Estimates for ideal, clean interfaces

{"compound": "Fm-3m Au(100) on Pm-3m Ni3Ge(110)", "method": "ML-predicted r²SCAN+rVV10", "work of separation per unit area [J m⁻²]": 3.3}
{"compound": "AgMg(110) on VC(110) (rock salt structure)", "method": "ML-predicted r²SCAN+rVV10", "remark": "this method has passed no lab check, and failed one on pairs that react", "interface separation energy [J m⁻²]": 2.87}
{"compound": "Pm-3m LiTl(110) on Fm-3m Co2FeAl(110)", "method": "ML-predicted r²SCAN+rVV10", "work of separation per unit area [J m⁻²]": 2.01}
{"compound": "BaHCl(001)/LiCl(100) interface", "method": "ML-predicted r²SCAN+rVV10", "work of separation per unit area [J m⁻²]": 0.28}
{"compound": "K2PtS2(001)/SiO2(001) [P41212] interface", "method": "ML-predicted r²SCAN+rVV10", "work of separation per unit area [J m⁻²]": 0.88}
{"compound": "Im-3m Li(110) on P-31m Ta2N(10-10)", "method": "ML-predicted r²SCAN+rVV10", "work of separation per unit area [J m⁻²]": 2.47}
{"compound": "R-3m Bi(01-12) on P-62m NaO(10-10)", "method": "ML-predicted r²SCAN+rVV10", "remark": "this method failed a lab check: work of separation", "work of separation per unit area [J m⁻²]": 0.58}
{"compound": "Pm-3m TiTc(100) on Pbcn FeAl3Si2(001)", "method": "ML-predicted r²SCAN+rVV10", "work of separation per unit area [J m⁻²]": 5.23}
{"compound": "HoTl(111)/TiGa3(001) interface", "method": "ML-predicted r²SCAN+rVV10", "work of separation per unit area [J m⁻²]": 2.24}
{"compound": "AgCuS(010)/LiCl(100) interface", "method": "ML-predicted r²SCAN+rVV10", "work of separation per unit area [J m⁻²]": 0.23}
{"compound": "HoTe(100)/RuSi(100) interface", "method": "ML-predicted r²SCAN+rVV10", "remark": "this method failed a lab check: work of separation", "work of separation per unit area [J m⁻²]": 2.1}
{"compound": "ZrIr3(100)/CuAl(001) interface", "method": "ML-predicted r²SCAN+rVV10", "work of separation per unit area [J m⁻²]": 5.99}